Calculated results with some random noise added

WSe2 (P63/mmc), O migration by the interstitial mechanism, bulk 2H, charge 0; approximate DFT (r2SCAN); Em in the (0 0 1) plane 2.02 eV